Output of a DFT surrogate for known or invented materials (not simulated directly):

Within ML-r²SCAN+rVV10 shifted to the HSE06 gap, K3IF2 (space group Immm) is found to have a photon energy at which the direct absorption coefficient reaches 10 μm⁻¹ of 6.3 eV. TiSnO4 (space group P2_1/c) was studied in ML-r²SCAN shifted to the HSE06 gap, where its photon energy at which the direct absorption coefficient reaches 10 μm⁻¹ equals 4.5 eV. BaGdLiSe3 (space group Cmcm) was studied in ML-r²SCAN+rVV10 shifted to the HSE06 gap, where its photon energy at which the direct absorption coefficient reaches 10 μm⁻¹ equals 3.6 eV. Within ML-r²SCAN shifted to the HSE06 gap, CsFrGeF6 (space group P312) is found to have a photon energy at which the direct absorption coefficient reaches 10 μm⁻¹ of 9.2 eV. Within ML-r²SCAN shifted to the HSE06 gap, BaEuCr2Se2F2 (space group P4mm) is found to have a photon energy at which the direct absorption coefficient reaches 10 μm⁻¹ of 2.0 eV. AcCo3O6 (space group C2/m) was studied in ML-r²SCAN+U shifted to the HSE06 gap, where its photon energy at which the direct absorption coefficient reaches 10 μm⁻¹ equals 4.4 eV. Within ML-r²SCAN+rVV10 shifted to the HSE06 gap, In7Te10 (space group R32) is found to have a photon energy at which the direct absorption coefficient reaches 10 μm⁻¹ of 2.3 eV. Within ML-r²SCAN+rVV10 shifted to the HSE06 gap, BaGeS3 (space group Cmce) is found to have a photon energy at which the direct absorption coefficient reaches 10 μm⁻¹ of 3.7 eV. Within ML-r²SCAN+rVV10 shifted to the HSE06 gap, C2H3AgN4 (space group C2/c) is found to have a photon energy at which the direct absorption coefficient reaches 10 μm⁻¹ of 5.3 eV. BaYO(BO3) (space group Pmma) was studied in ML-r²SCAN shifted to the HSE06 gap, where its photon energy at which the direct absorption coefficient reaches 10 μm⁻¹ equals 6.9 eV. Within ML-r²SCAN+rVV10 shifted to the HSE06 gap, Ca2SrSb2 (space group P-3m1) is found to have a photon energy at which the direct absorption coefficient reaches 10 μm⁻¹ of 2.4 eV. Within ML-r²SCAN+rVV10 shifted to the HSE06 gap, NbHPo2 (space group R3m) is found to have a photon energy at which the direct absorption coefficient reaches 10 μm⁻¹ of 1.8 eV. Within ML-r²SCAN shifted to the HSE06 gap, C9H13N3O (space group P-1) is found to have a photon energy at which the direct absorption coefficient reaches 10 μm⁻¹ of 4.7 eV. Within ML-r²SCAN+U shifted to the HSE06 gap, Sr5Mn4RhO15 (space group C2/m) is found to have a photon energy at which the direct absorption coefficient reaches 10 μm⁻¹ of 1.7 eV. Rb3La3CeO8 (space group P3) was studied in ML-r²SCAN+rVV10 shifted to the HSE06 gap, where its photon energy at which the direct absorption coefficient reaches 10 μm⁻¹ equals 5.1 eV. Within ML-r²SCAN+U shifted to the HSE06 gap, SrCa7Co24Au5O35 (space group P2_1/c) is found to have a photon energy at which the direct absorption coefficient reaches 10 μm⁻¹ of 2.4 eV. Within ML-r²SCAN shifted to the HSE06 gap, SrYNpO6 (space group P-31c) is found to have a photon energy at which the direct absorption coefficient reaches 10 μm⁻¹ of 4.1 eV. Ge(NK3)2F4 (space group P2_1/c) was studied in ML-r²SCAN+rVV10 shifted to the HSE06 gap, where its photon energy at which the direct absorption coefficient reaches 10 μm⁻¹ equals 4.0 eV. MgMo14H13BrO6 (space group P-1) was studied in ML-r²SCAN+rVV10 shifted to the HSE06 gap, where its photon energy at which the direct absorption coefficient reaches 10 μm⁻¹ equals 1.8 eV. Within ML-r²SCAN shifted to the HSE06 gap, Ag5Se6S4O35 (space group P-1) is found to have a photon energy at which the direct absorption coefficient reaches 10 μm⁻¹ of 1.9 eV. Within ML-r²SCAN+rVV10 shifted to the HSE06 gap, RbLiPtCl6 (space group P312) is found to have a photon energy at which the direct absorption coefficient reaches 10 μm⁻¹ of 3.7 eV. KCdP3O9 (space group R3) was studied in ML-r²SCAN shifted to the HSE06 gap, where its photon energy at which the direct absorption coefficient reaches 10 μm⁻¹ equals 8.1 eV. RbGdSiO5 (space group C2/c) was studied in ML-r²SCAN+U shifted to the HSE06 gap, where its photon energy at which the direct absorption coefficient reaches 10 μm⁻¹ equals 6.3 eV. Rb2Mg2PoO6 (space group C2/m) was studied in ML-r²SCAN shifted to the HSE06 gap, where its photon energy at which the direct absorption coefficient reaches 10 μm⁻¹ equals 4.0 eV. CsLiSrBr4 (space group P2_1/m) was studied in ML-r²SCAN+rVV10 shifted to the HSE06 gap, where its photon energy at which the direct absorption coefficient reaches 10 μm⁻¹ equals 6.5 eV. Within ML-r²SCAN+rVV10 shifted to the HSE06 gap, C10H6Se6O3 (space group P-1) is found to have a photon energy at which the direct absorption coefficient reaches 10 μm⁻¹ of 2.7 eV. SrHfCl6 (space group R-3) was studied in ML-r²SCAN+rVV10 shifted to the HSE06 gap, where its photon energy at which the direct absorption coefficient reaches 10 μm⁻¹ equals 5.6 eV. Within ML-r²SCAN+rVV10 shifted to the HSE06 gap, C14H14P2O6Ti (space group C2/c) is found to have a photon energy at which the direct absorption coefficient reaches 10 μm⁻¹ of 3.9 eV. Within ML-r²SCAN+U shifted to the HSE06 gap, CuMn5O9Cl (space group P1) is found to have a photon energy at which the direct absorption coefficient reaches 10 μm⁻¹ of 2.7 eV. Sr2CeAg2Se5 (space group P2_12_12_1) was studied in ML-r²SCAN+rVV10 shifted to the HSE06 gap, where its photon energy at which the direct absorption coefficient reaches 10 μm⁻¹ equals 1.8 eV. Within ML-r²SCAN shifted to the HSE06 gap, BaTiSiO5 (space group C2/c) is found to have a photon energy at which the direct absorption coefficient reaches 10 μm⁻¹ of 4.7 eV. Within ML-r²SCAN shifted to the HSE06 gap, MgRu(CrO3)2 (space group R-3) is found to have a photon energy at which the direct absorption coefficient reaches 10 μm⁻¹ of 2.3 eV.